Surrogate-model predictions

1. Sc$_{2}$C(01$\bar{1}$1)/Ta$_{2}$C(10$\bar{1}$0) interface: ML-r2SCAN+rVV10 ideal work of separation 4.15 J/m2
2. Fm-3m ScB12(111) on Fm-3m Ag(111): ML-r2SCAN+rVV10 ideal work of separation 2.35 J/m2